Compound & Symmetry & Method & Remark & Result \\
\hline
Na₂HgO₂ (110) [I4/mmm]/ThGe (100) [Fm3̄m] interface & - & ML-r2SCAN+rVV10 & this method failed a lab check & work of separation 1.57 J/m² \\
PbTiSe₂(0001) surface & R3̄m, no. 166 & ML-r²SCAN & - & work function 3.66 eV \\
La₂Rb₂O₂SeS & P4mm, no. 99 & ML-r²SCAN & without LO-TO splitting & highest zone-center phonon frequency 434 cm⁻¹ \\
Ra2VO2N2H & Pnma & ML-r2SCAN+rVV10 & - & mean electron effective mass 2.20 electron masses \\
YAlO₃ (001) (orthorhombic perovskite type)/Sn (100) interface & - & ML-r2SCAN+rVV10 with HSE06 band edges & - & electron barrier 3.44 eV \\
Be₂Zn₄Ni₃BiAs₂Pt₆(101̄1) surface & P3, no. 143 & ML-r²SCAN & - & surface energy 1.10 J/m² \\
LiZnSe₄ & P2₁2₁2₁, no. 19 & ML-r2SCAN+rVV10 & - & hole mass 1.76 m_e \\
NbCrRe₆Ni₃O₂₈ & R3, no. 146 & ML-r2SCAN+U & - & formation energy -1.83 eV per atom \\